| Crystal | Symmetry | System | Method | Remark | Result |
|---|---|---|---|---|---|
| Y0.37Ba0.3Si0.19La0.14O1.45 glass | - | - | ML-r²SCAN+rVV10 | a learned potential made the glass | formation energy -3.5 eV/atom |
| C14H10O2S2Cl2 | #2 | - | ML-r²SCAN+rVV10 | - | mean electron effective mass 5 electron masses |
| CsBi2AsS4 | I222 | - | ML-r²SCAN+rVV10 | - | hole mass 1.3 m_e |
| samarium manganese phosphide (Sm2Mn12P7) | #174 | (12-31) surface | ML-DFT (r2SCAN) | - | work function 3.7 eV |